Output of a DFT surrogate for possibly hypothetical materials:

ML-r2SCAN run on Co2Rh5Ir3 in C2/m finished: plasma frequency = 4.10 eV
ML-HSE06 run on NaCa4SiS4 in Pban finished: formation energy = -1.82 eV/atom
ML-r2SCAN run on amorphous Ti-Ta-P (19 at.% Ta and 11 at.% P, balance Ti) (remark: a learned potential made the glass; the modulus is about 15% above a fully relaxed glass's) finished: Young's modulus = 118 GPa
ML-HSE06 run on Na2Cd2Br7 in C2/m finished: estimated band gap = 0.55 eV